Predictions of a model fitted to DFT for possibly hypothetical materials.

Q: What does ML-r2SCAN+rVV10 with HSE06 band edges give for Cr(110)/α-silicon nitride-structured Si₃N₄(0001)?
A: The n-type Schottky barrier is 3.67 eV.

Q: What does ML-r2SCAN+rVV10 with HSE06 band edges give for CuAu(101) on PbF2(111) (fluorite structure)?
A: The n-type Schottky barrier is 2.51 eV.

Q: What does ML-r2SCAN+rVV10 with HSE06 band edges give for TiN(001)/zinc blende-structured BN(110)?
A: The n-type Schottky barrier is 1.80 eV.

Task: estimate the ML-r2SCAN+rVV10 with HSE06 band edges result for Au(001) on TiO2-ended SrTiO3(001) (cubic perovskite structure).
Answer: n-type Schottky barrier 0.68 eV

Q: What does ML-r2SCAN+rVV10 with HSE06 band edges give for Li(110)/LaScO₃(100)?
A: The n-type Schottky barrier is 1.25 eV.

Q: What does ML-r2SCAN+rVV10 with HSE06 band edges give for Ag(001) on ScN(001) (rock salt structure)?
A: The n-type Schottky barrier is -0.10 eV.

Q: What does ML-r2SCAN+rVV10 with HSE06 band edges give for Tl(0001)/NaTaO₃(001)?
A: The n-type Schottky barrier is 0.10 eV.

Task: estimate the ML-r2SCAN+rVV10 with HSE06 band edges result for Rh(111)/corundum-structured In₂O₃(01−12).
Answer: n-type Schottky barrier 0.12 eV

Q: What does ML-r2SCAN+rVV10 with HSE06 band edges give for Ir(001)/PbF₂(110)?
A: The n-type Schottky barrier is 2.92 eV.

Q: What does ML-r2SCAN+rVV10 with HSE06 band edges give for RuAl(110)/Y₂Si₂O₇(111)?
A: The n-type Schottky barrier is 2.41 eV.

Task: estimate the ML-r2SCAN+rVV10 with HSE06 band edges result for Pt(111)/Li₃PO₄(110).
Answer: n-type Schottky barrier 5.42 eV

Q: What does ML-r2SCAN+rVV10 with HSE06 band edges give for AgMg(110)/AlN(11−20)?
A: The n-type Schottky barrier is 2.80 eV.

Task: estimate the ML-r2SCAN+rVV10 with HSE06 band edges result for Mo(110) on SnO2(100) (rutile structure).
Answer: n-type Schottky barrier -0.50 eV

Q: What does ML-r2SCAN+rVV10 with HSE06 band edges give for Fe(110) on LaAlO3(11−20) (rhombohedral perovskite structure)?
A: The n-type Schottky barrier is 1.36 eV.

Q: What does ML-r2SCAN+rVV10 with HSE06 band edges give for Nb(110)/LiNbO₃(11−20)?
A: The n-type Schottky barrier is 0.76 eV.

Q: What does ML-r2SCAN+rVV10 with HSE06 band edges give for Au(111)/BaF₂(111)?
A: The n-type Schottky barrier is 4.52 eV.

Q: What does ML-r2SCAN+rVV10 with HSE06 band edges give for W(110)/corundum-structured Ga₂O₃(11−20)?
A: The n-type Schottky barrier is 0.45 eV.

Task: estimate the ML-r2SCAN+rVV10 with HSE06 band edges result for Os(0001) on TiO2(101) (anatase structure).
Answer: n-type Schottky barrier 0.32 eV

Task: estimate the ML-r2SCAN+rVV10 with HSE06 band edges result for Pd(111)/MgTiO₃(10−14).
Answer: n-type Schottky barrier 1.75 eV

Task: estimate the ML-r2SCAN+rVV10 with HSE06 band edges result for Tl(0001)/MgO(110).
Answer: n-type Schottky barrier 3.07 eV

Q: What does ML-r2SCAN+rVV10 with HSE06 band edges give for CuZn(110) on Sc2O3(110) (bixbyite structure)?
A: The n-type Schottky barrier is 2.29 eV.

Task: estimate the ML-r2SCAN+rVV10 with HSE06 band edges result for Ir(001) on Ta2O5(100) (B-type pentoxide structure).
Answer: n-type Schottky barrier 1.53 eV

Q: What does ML-r2SCAN+rVV10 with HSE06 band edges give for Rh(111)/MgCO₃(10−14)?
A: The n-type Schottky barrier is 3.00 eV.

Q: What does ML-r2SCAN+rVV10 with HSE06 band edges give for Zn(0001)/4H-structured SiC(10−10)?
A: The n-type Schottky barrier is 1.64 eV.

Task: estimate the ML-r2SCAN+rVV10 with HSE06 band edges result for Ni(001)/KBr(110).
Answer: n-type Schottky barrier 1.86 eV

Q: What does ML-r2SCAN+rVV10 with HSE06 band edges give for Au(001)/Li₂O(111)?
A: The n-type Schottky barrier is 5.16 eV.

Q: What does ML-r2SCAN+rVV10 with HSE06 band edges give for Ti(0001)/polar orthorhombic hafnia-structured ZrO₂(210)?
A: The n-type Schottky barrier is 1.04 eV.

Task: estimate the ML-r2SCAN+rVV10 with HSE06 band edges result for Ag(111) on YTaO4(−111) (M′-fergusonite structure).
Answer: n-type Schottky barrier 1.72 eV

Q: What does ML-r2SCAN+rVV10 with HSE06 band edges give for CuPd(110)/Li₃PO₄(110)?
A: The n-type Schottky barrier is 4.96 eV.

Q: What does ML-r2SCAN+rVV10 with HSE06 band edges give for Au(001)/AlN(10−10)?
A: The n-type Schottky barrier is 3.43 eV.

Task: estimate the ML-r2SCAN+rVV10 with HSE06 band edges result for Cu(001)/bixbyite-structured In₂O₃(110).
Answer: n-type Schottky barrier -0.06 eV

Q: What does ML-r2SCAN+rVV10 with HSE06 band edges give for CuPd(110)/Sr-terminated SrHfO₃(010)?
A: The n-type Schottky barrier is 3.03 eV.